Neural-network predictions (not first-principles results):

ML-DFT (r2SCAN) predicts that the (100) surface of Tb3Co2Si4Ge2Pd4 (space group I4/mmm) has a workfunction of 4.26 eV.
ML-r2SCAN+rVV10 gives I4/mcm Zr2Si(101) on Cmce Bi2TeO6(010) (remark: this method failed a lab check) an interfacial work of separation of 4.31 J/m².